Rough figures, taken from calculations and perturbed at random

## α-quartz SiO2, Zr on Si's site next to a vacancy of O
approximate HSE06 results
pair binding energy for a Fermi level at mid-gap: 0.22 eV

## monoclinic HfO2 in P21/c, complex of titanium on the hafnium site and a nitrogen atom at an interstitial site
approximate HSE06 results
remark: Ti_Hf–N_i can rearrange into a lower defect
distance of the +1/-1 level below the conduction band: 3.13 eV